{"compound": "rhombohedral SrK₆F₈", "space_group": "R3̄, No. 148", "method": "ML-r2SCAN + spin-orbit coupling", "valence-band spin-splitting energy [meV]": 0.00}
{"compound": "orthorhombic Ba₃Y₂WO₉", "space_group": "Immm, No. 71", "method": "ML-r2SCAN + spin-orbit coupling", "valence-band spin-splitting energy [meV]": 0.00}
{"compound": "K2Ag2TiSe4", "space_group": "C222", "method": "ML-r2SCAN + spin-orbit coupling", "valence-band spin-splitting energy [meV]": 10.89}
{"compound": "monoclinic BiRhSe₃", "space_group": "C2/m, No. 12", "method": "ML-r2SCAN + spin-orbit coupling", "valence-band spin-splitting energy [meV]": 0.00}
{"compound": "KGa11O17", "space_group": "Cmcm", "method": "ML-r2SCAN + spin-orbit coupling", "valence-band spin-splitting energy [meV]": 0.00}
{"compound": "Tl4Ag8I3Br9", "space_group": "P-42m", "method": "ML-r2SCAN + spin-orbit coupling", "valence-band spin-splitting energy [meV]": 0.14}
{"compound": "rhombohedral CsNbO(SO₄)₂", "space_group": "R3̄, No. 148", "method": "ML-r2SCAN + spin-orbit coupling", "valence-band spin-splitting energy [meV]": 0.00}
{"compound": "Np6InRuSe3S10", "space_group": "P-1", "method": "ML-r2SCAN + spin-orbit coupling", "valence-band spin-splitting energy [meV]": 0.00}